Machine-learning estimates, not calculations

| compound | symmetry | case | method | remark | result |
|---|---|---|---|---|---|
| 4H-SiC | - | 1NN complex of the C_i defect with Co on the C sublattice | ML-HSE06 | - | fixed-charge binding energy for Co_C(+1) + C_i(+1) → Co_C–C_i(+2) 1.95 eV |
| monoclinic ZrO2 | - | Cu on the Zr sublattice and substitutional Ba on the Zr site side by side | ML-estimated HSE06 | - | binding energy of the neutral pair 1.76 eV |
| diamond cubic Si | Fd-3m | P on Si's site next to interstitial Li | ML-HSE06 | shallow levels aren't counted | ε(+2/0) referenced to the valence band edge 0.87 eV |
| baddeleyite-type HfO2 | - | complex of oxygen substituting for hafnium and zirconium in place of one hafnium atom | ML-predicted HSE06 | shallow levels aren't counted | energy of the -3/-4 transition above the valence band top 4.47 eV |
| HfZrO4 | Pc | Na on the Hf sublattice paired with a vacancy on the O sublattice at nearest-neighbour distance, an ordered alloy | surrogate HSE06 | - | energy gain upon Na_Hf(0) + v_O(+2) → Na_Hf–v_O(+2) 1.07 eV |
| LaAlO3 | R-3c | interstitial In diffusion, rhombohedral, charge +1 | estimated HSE06 | - | hopping barrier for long-range diffusion 0.99 eV |
| hexagonal GaN | - | In on Ga's site next to interstitial C | estimated HSE06 | shallow levels aren't counted | ε(+1/0) above the valence band maximum 1.89 eV |
| diamond-cubic Ge | Fd-3m | B on Ge's site next to Ti on Ge's site | ML-predicted HSE06 | - | binding energy (positive if they attract) (B_Ge(-1) + Ti_Ge(0) → B_Ge–Ti_Ge(-1)) 0.1 eV |
| cubic AlAs | - | complex of a vacant Al site and a F interstitial | ML-predicted HSE06 | - | energy gain upon v_Al(-2) + F_i(-1) → v_Al–F_i(-3) -0.11 eV |
| sapphire (Al2O3) | - | C on O's site next to interstitial O | ML-estimated HSE06 | - | equilibrium binding energy at the valence band's top 0.94 eV |
| Cu2O | Pn-3m | Y migration by the interstitial mechanism, cuprite, charge +3 | ML-r2SCAN | - | migration barrier 0.69 eV |
| zinc-blende ZnSe | F-43m | missing Zn atom next to a C atom at an interstitial site | ML-predicted HSE06 | - | stabilization energy of the pair in v_Zn(-1) + C_i(+1) → v_Zn–C_i(0) 2.8 eV |